# Values estimated by a neural network for materials that may not exist

ML-r2SCAN+rVV10 with HSE06 band edges predicts that strontium replacing silver (Sr_Ag) in Ag₃NbS₄ [No. 215] (in the growth regime where the defect forms most readily) (remark: further charges may be stable) has a formation energy with Fermi level in mid gap of 2.12 eV. an ML model of the study of a defect (r2SCAN, against HSE06's band edges) predicts that Ca on Sc's site in Sc2Se3 [Fddd] (remark: further charges may be stable) has a defect's formation energy in mid-gap, under the growth that favours it of 0.41 eV.